Machine-learning estimates, not calculations

ferroelectric orthorhombic HfO2, yttrium-vacancy pair (Y_Hf–V_Hf); estimated hybrid DFT (HSE06); Eb ((Y_Hf-V_Hf)^{×} formed from Y_Hf^{×} + V_Hf^{×}, > 0 is attractive): 0.88 eV
4H-SiC, aluminum-iron pair (Al_Si–Fe_i); ML-estimated hybrid DFT (HSE06) (remark: shallow levels aren't counted); Ec − ε(−1/0): 0.42 eV